Estimates for ideal, clean interfaces

Calculations on Ba (110) bonded to TaN (110) (rock salt structure) with ML-predicted r²SCAN+rVV10 (remark: this method has passed no lab check, and failed one on pairs that react) yield a work of separation of 2.46 J/m².
With ML-predicted r²SCAN+rVV10, we obtain for I4/mmm MoSi2(001) on I4/mcm Zr2Ni(101) a work of separation of 4.23 J/m².
With ML-predicted r²SCAN+rVV10, we obtain for Pm-3m FeCo(110) on Pmn21 AgCu2PS4(010) (remark: this method failed a lab check: work of separation) a work of separation of 1.95 J/m².
With ML-predicted r²SCAN+rVV10, we obtain for Hf(0001) on Y2Si2O7(111) (thortveitite structure) (remark: this method failed a lab check: a work of adhesion's change between two substrates) a work of separation of 1.64 J/m².